Calculated results with some random noise added

| Compound | Symmetry | System | Functional | Remark | Result |
|---|---|---|---|---|---|
| monoclinic HfO2 | P21/c | one Lu atom in place of a host Hf atom as a nearest neighbour of Ca on the Hf sublattice | approximate HSE06 | the host may rearrange around Ca_Hf–Lu_Hf(+1); the host may rearrange around Ca_Hf(0) | binding energy (positive if they attract) (Ca_Hf(0) + Lu_Hf(+1) → Ca_Hf–Lu_Hf(+1)) 1.11 eV |
| silicon | - | Ge on Si's site next to interstitial O | approximate HSE06 | - | neutral-state association energy 0.06 eV |
| β-Si3N4 | P63/m | Al-on-Si substitution as a nearest neighbour of B occupying one Si site | approximate HSE06 | - | binding energy (positive if they attract) (between neutral defects) 1.09 eV |
| 4H-SiC | P63mc | Be on Si's site next to P on Si's site | approximate HSE06 | - | binding energy (Fermi level at the valence band's top) 0.09 eV |